These calculated values have been blurred a little, so none is exact.

The approximate HSE06 prediction for the metastable charge-state transition level (2+/+) under the CBM of a vacancy on the tellurium sublattice neighboring a vacancy on the tellurium sublattice in ZnTe (remark: v_Te–v_Te can rearrange into a lower defect) is about 0.71 eV.
For substitutional yttrium on the aluminum site neighboring a hydrogen interstitial defect in AlN, we find the approximate HSE06 metastable charge-state transition level (0/−) under the CBM to be about 3.3 eV.
The approximate HSE06 value of the metastable charge-state transition level (+/0) under the CBM for substitutional chlorine on the oxygen site neighboring substitutional gallium on the aluminum site in corundum (Al$_{2}$O$_{3}$) is about 1.4 eV.
For substitutional sulfur on the oxygen site in m-HfO$_{2}$ (remark: the host may rearrange around S_O(+6); S_O(+6) may not be converged), the metastable charge-state transition level (6+/5+) under the CBM at the approximate HSE06 level of theory is 3.57 eV.
The approximate HSE06 data give the metastable charge-state transition level (+/0) under the CBM for Si on La's site next to a vacancy of La in hexagonal La2O3 (P-3m1) (remark: the host may rearrange around Si_La–v_La(+1); the host may rearrange around Si_La–v_La(0); Si_La–v_La can rearrange into a lower defect) as 4.0 eV.
Approximate HSE06 predicts the metastable charge-state transition level (6−/7−) under the CBM for W on Hf's site next to Y on Zr's site in HfZrO4 (Pc, an ordered alloy) (remark: some electrons of W_Hf–Y_Zr(-7) may be the host's own; W_Hf–Y_Zr(-7) may not be converged) to be about 0.6 eV.
In approximate HSE06, the metastable charge-state transition level (6+/5+) under the CBM associated with substitutional carbon on the oxygen site neighboring substitutional fluorine on the oxygen site in HfZrO$_{4}$ (Pc, monoclinic, ordered alloy phase) (remark: the host may rearrange around C_O–F_O(+5)) is 4.0 eV.
Applied to a zinc-on-gallium antisite neighboring a vacancy on the gallium sublattice in InGaZnO$_{4}$ (P2/m, monoclinic, ordered alloy phase), approximate HSE06 gives the metastable charge-state transition level (2−/3−) under the CBM as about 1.09 eV.
This section concerns substitutional fluorine on the oxygen site neighboring substitutional silicon on the hafnium site in HfZrO$_{4}$ (Pc, monoclinic, ordered alloy phase) (remark: some electrons of F_O–Si_Hf(-5) may be the host's own; F_O–Si_Hf(-5) may not be converged), whose metastable charge-state transition level (4−/5−) under the CBM in approximate HSE06 is 0.02 eV.
Approximate HSE06 predicts the metastable charge-state transition level (−/2−) under the CBM for a vacancy on the strontium sublattice in tetragonal SrTiO$_{3}$ (I4/mcm, tetragonal) (remark: sensitive to the host's soft mode; the perfect host can distort, which the reference lacks) to be about 3.23 eV.
